Formula & Method & Remark & Result \\
\hline
a-Si0.49Ta0.44Al0.07O1.281N0.603 & ML-DFT-r2SCAN & a learned potential made the glass & predicted gap with tail states 2.5 eV \\
a-(SiO2)0.693(Ta2O5)0.163(Y2O3)0.144 & ML-DFT-r2SCAN & a learned potential made the glass & predicted gap with tail states 4.1 eV \\
amorphous Se27S73 & ML-r2SCAN+D3 & a learned potential made the glass & predicted gap without tail states 2.3 eV \\
a-Al16Ga7Te8S69 (at.%) & ML-r2SCAN+D3 & a learned potential made the glass & predicted gap without tail states 1.4 eV \\
amorphous S19Si41Te40 & ML-r2SCAN+D3 & a learned potential made the glass & predicted gap without tail states 1.5 eV \\
a-(La2O3)0.317(Ta2O5)0.27(SiO2)0.413 & ML-DFT-HSE06 & a learned potential made the glass & predicted gap with tail states 5.2 eV \\
a-Ga6Ge5Te89 (at.%) & ML-r2SCAN+D3 & a learned potential made the glass & predicted gap without tail states 0.9 eV \\
amorphous Al46Y25Si17Ta12 oxide & ML-DFT-r2SCAN & a learned potential made the glass & predicted gap with tail states 4.2 eV \\
a-Ga3Sb6Se91 (at.%) & ML-r2SCAN+D3 & a learned potential made the glass & predicted gap without tail states 1.4 eV \\
a-(SiO2)0.953(Y2O3)0.026(La2O3)0.021 & ML-DFT-HSE06 & a learned potential made the glass & predicted gap with tail states 6.1 eV \\
a-(TiO2)0.497(SiO2)0.444(Y2O3)0.058 & ML-DFT-HSE06 & a learned potential made the glass & predicted gap with tail states 4.4 eV \\
melt-quenched amorphous SiO₂–SrO–La₂O₃ (86.3 mol% SiO₂, 12.2 mol% SrO, 1.5 mol% La₂O₃) & ML-DFT-r2SCAN & a learned potential made the glass & predicted gap with tail states 4.4 eV \\
a-Si0.94Al0.06O1.09N0.587 & ML-DFT-HSE06 & a learned potential made the glass & predicted gap with tail states 4.7 eV \\
a-As32Sb15Te53 (at.%) & ML-r2SCAN+D3 & a learned potential made the glass & predicted gap without tail states 1.0 eV \\
a-As20Te25Se26S29 (at.%) & ML-r2SCAN+D3 & a learned potential made the glass & predicted gap without tail states 1.4 eV \\
amorphous S70Y21Al9 oxynitride with 31% N & ML-DFT-r2SCAN & a learned potential made the glass & predicted gap with tail states 3.2 eV \\
amorphous As38Te21Se41 & ML-r2SCAN+D3 & a learned potential made the glass & predicted gap without tail states 1.4 eV \\
amorphous Y52Si48 oxynitride with 29% N & ML-DFT-HSE06 & a learned potential made the glass & predicted gap with tail states 4.4 eV \\
amorphous As83La17 oxynitride with 9% N & ML-DFT-HSE06 & a learned potential made the glass & predicted gap with tail states 4.0 eV \\
amorphous Ge23Ga10Se48Te19 & ML-r2SCAN+D3 & a learned potential made the glass & predicted gap without tail states 1.3 eV \\
a-(MgO)0.6(TeO2)0.4 & ML-DFT-r2SCAN & a learned potential made the glass & predicted gap with tail states 2.9 eV \\
a-Ga5Sb43Te27Se25 (at.%) & ML-DFT-HSE06 & a learned potential made the glass & predicted gap without tail states 1.4 eV \\
a-Ge12As13Se75 (at.%) & ML-r2SCAN+D3 & a learned potential made the glass & predicted gap without tail states 1.7 eV \\
a-(Al2O3)0.376(SiO2)0.4(Ta2O5)0.12(Y2O3)0.104 & ML-DFT-HSE06 & a learned potential made the glass & predicted gap with tail states 5.3 eV \\